crystal; space group; theory; vibrational contribution to the free energy at 50 K [meV/atom]
orthorhombic ZnAsF7; Imma, no. 74; ML-r2SCAN; 59.6
Sr3SnTe3S2; P-3m1; ML-r2SCAN+rVV10; 21.4
Ca3Ga7Ni6Ge5B2; R-3m; ML-r2SCAN; 37.8
orthorhombic NbLi2O3; Fddd, no. 70; ML-r2SCAN; 66.9
hexagonal AuMo2Zn4AlO12; P63/mmc, no. 194; ML-r2SCAN+U; 67.0
monoclinic TcSr2LiN4; P21/m, no. 11; ML-r2SCAN; 66.3
Bi2AlCrO6; R3; ML-r2SCAN+U; 63.3
Ga2EuBr8; C2/m; ML-r2SCAN+rVV10; 19.1
orthorhombic Ti2LiN3; Cmcm, no. 63; ML-r2SCAN+rVV10; 79.5
Ni3V2O8; P-1; ML-r2SCAN; 72.7
orthorhombic In3Be4Mg10N13; P212121, no. 19; ML-r2SCAN; 79.3
monoclinic ZnAg2Mg2O2S2; P21/m, no. 11; ML-r2SCAN; 44.1